Machine-learning estimates, not calculations

Formula; Method; Remark; Interfacial work of separation [J m⁻²]
monoclinic Nb2Se(001)/GaSe(0001) (P63/mmc) junction; surrogate r²SCAN+rVV10; this method failed a lab check: work of separation; 0.49
I4/mmm NbPd3(001) on I4/mcm TiSb2(110); surrogate r²SCAN+rVV10; -; 3.09
Pnma Ir2Si(001) on Fm-3m ScSb(100); surrogate r²SCAN+rVV10; -; 2.26
D022 NbGa3(101)/hexagonal Ru(0001) junction; surrogate r²SCAN+rVV10; -; 4.21
body-centered tetragonal In(101)/cubic PtSn2(111) junction; surrogate r²SCAN+rVV10; -; 1.04
hexagonal Ru(10-11)/rock-salt LiI(100) junction; surrogate r²SCAN+rVV10; this method failed a lab check: work of separation; 0.95
monoclinic As2Te3(100)/tetragonal AgAlS2(110) junction; surrogate r²SCAN+rVV10; -; 0.41
post-perovskite CaPtO3(010)/rhombohedral YOF(0001) junction; surrogate r²SCAN+rVV10; -; 0.85
Fm-3m ScSe(100) on Im-3m Cs(110); surrogate r²SCAN+rVV10; -; 0.39
orthorhombic BaAg2(011)/D022 NbGa3(101) junction; surrogate r²SCAN+rVV10; -; 1.67
cubic LaCd(100)/cubic TiRu(110) junction; surrogate r²SCAN+rVV10; -; 2.82
R-3c TeO3(01-12) on R-3m Ba2PCl(0001); surrogate r²SCAN+rVV10; -; 1.83
bcc Nb(100)/cubic ScS(100) junction; surrogate r²SCAN+rVV10; -; 2.16
B2 TiRe(100)/orthorhombic PtO2(110) junction; surrogate r²SCAN+rVV10; this method failed a lab check: work of separation; 5.96
rhombohedral YOF(0001)/trigonal BaMg2Bi2(0001) junction; surrogate r²SCAN+rVV10; -; 0.38
I-42m Cu2HgSiTe4(001) on I4/m Ba2CaWO6(001); surrogate r²SCAN+rVV10; -; 1.02
R32 Ni3S2(21-31) on R-3m TlBiS2(10-14); surrogate r²SCAN+rVV10; this method failed a lab check: work of separation; 0.8
cubic SrMg(110)/tetragonal Ti2N(111) junction; surrogate r²SCAN+rVV10; -; 1.76
R-3m RbLaS2(10-14) on P213 FeSi(110); surrogate r²SCAN+rVV10; -; 1.02
cubic Bi2Sn2O7(110)/antiperovskite K3AuO(110) junction; surrogate r²SCAN+rVV10; -; 0.93
cubic ZrRu(110)/spinel ZnCr2O4(100) junction; surrogate r²SCAN+rVV10; this method failed a lab check: work of separation; 3.46
cubic Nb3Al2C(100)/wurtzite CuI(11-20) junction; surrogate r²SCAN+rVV10; this method failed a lab check: work of separation; 1.75
rhombohedral InF3(0001)/rhombohedral ZnGeO3(0001) junction; surrogate r²SCAN+rVV10; -; 0.79
cubic GaP(100)/orthorhombic antiperovskite Ba3GeO(010) junction; surrogate r²SCAN+rVV10; -; 1.36